Surrogate-model predictions

compound; space group; system; functional; remark; result
wurtzite GaN; -; Cd_Ga-Ni_i pair; ML-estimated HSE06; -; binding energy of the complex formed via Cd_Ga(-1) + Ni_i(0) → Cd_Ga–Ni_i(-1) 0.33 eV
alpha-quartz SiO2; P3221; aluminum on the silicon site next to iron on the silicon site; ML-predicted HSE06; shallow levels aren't counted; charge transition level (+1/0) below the conduction band minimum 7.27 eV
bixbyite In2O3; -; Ge on In's site next to interstitial N; ML-HSE06; shallow levels aren't counted; transition level above valence band (+2/+1) 1.64 eV
zinc-blende SiC; -; platinum substituting for carbon beside fluorine at a silicon site; surrogate HSE06; -; binding energy (positive if they attract) (between neutral defects) 3.87 eV
WS2; -; interstitial Si, q = +4, bulk 2H; ML-estimated r2SCAN; -; diffusion barrier 1.5 eV
Hf0.5Zr0.5O2 in hafnia's polar orthorhombic form, with Hf and Zr in alternate (001) planes; -; Ge substituting for Hf and F occupying one O site side by side; estimated HSE06; -; Fermi-level-dependent binding energy at the conduction band's bottom 0.15 eV
monoclinic ZrO2; -; La_Zr-O_i complex; surrogate HSE06; -; binding energy at E_F = the conduction band's bottom 0.16 eV
m-HfO2; -; nearest-neighbour pair of Re substituting for Hf and P substituting for O; ML-predicted HSE06; -; binding energy of the pair in charge state +1 1.69 eV
TiO2; -; interstitial Fe carrying total charge +2, anatase; ML-r2SCAN; -; hopping barrier for long-range diffusion 0.8 eV
CuAu-I ordered InGaAs2; P-4m2; nearest-neighbor pair of a F_i interstitial and B substituting for Ga, an ordered alloy; surrogate HSE06; shallow levels aren't counted; thermodynamic 0/-1 level above the valence band 0.24 eV
diamond cubic Si; Fd-3m; interstitial Cu next to interstitial N; surrogate HSE06; shallow levels aren't counted; transition level above valence band (+2/+1) 0.01 eV
wurtzite ZnO; P63mc; lithium interstitial beside manganese substituting for zinc; ML-HSE06; shallow levels aren't counted; thermodynamic charge transition level (+2/+1) from the valence band 0.42 eV
α-Al2O3; -; vacancy on the O sublattice next to one Fe atom in place of a host Al atom; estimated HSE06; shallow levels aren't counted; E(+1/0) − E_VBM 3.71 eV
rutile GeO2; P42/mnm; Cl on the O site next to a Fe_i interstitial; ML-estimated HSE06; shallow levels aren't counted; +3/+2 level, VBM-referenced 1.64 eV
sinoite (Si2N2O); -; rhenium replacing a silicon atom next to the silicon vacancy; ML-predicted HSE06; -; reaction energy gain for Re_Si(+1) + v_Si(0) → Re_Si–v_Si(+1) 1.59 eV
germanium; -; complex of S on the Ge site and a Li atom at an interstitial site; ML-HSE06; -; binding energy for S_Ge(0) + Li_i(+1) + 2 e⁻ → S_Ge–Li_i(-1) 0.65 eV
zinc-blende GaAs; F-43m; C_Ga-S_As complex; ML-estimated HSE06; -; charge-conserving binding energy for C_Ga(+1) + S_As(+1) → C_Ga–S_As(+2) -0.36 eV
cubic diamond (C); -; nearest-neighbor pair of an extra, interstitial H atom and an extra, interstitial Co atom; ML-predicted HSE06; shallow levels aren't counted; transition level above valence band (+2/+1) 0.02 eV
β-Si3N4; -; C on N's site next to Ga on Si's site; surrogate HSE06; shallow levels aren't counted; +1/0 level, VBM-referenced 0.32 eV
beta-Ga2O3; -; Mg at a site normally held by Ga in the first coordination shell of substitutional Ca on the Ga site; surrogate HSE06; shallow levels aren't counted; -1/-2 level relative to the VBM 1.47 eV
zinc-blende InP; -; complex of Ga in place of one P atom and a Li atom at an interstitial site; estimated HSE06; -; neutral-state association energy 1.09 eV
hexagonal La2O3; -; C substituting for O directly beside one Br atom in place of a host O atom; ML-estimated HSE06; shallow levels aren't counted; (-1/-3) level measured from the valence band maximum 4.94 eV
bixbyite Y2O3; -; Hf replacing an Y atom paired with a Nb atom occupying an Y site; ML-HSE06; shallow levels aren't counted; energy of the 0/-1 transition below the conduction band bottom 0.29 eV
wurtzite BeO; P63mc; V_O defect directly beside interstitial Cr; surrogate HSE06; shallow levels aren't counted; +3/+2 charge-state transition energy above the VBM 2.21 eV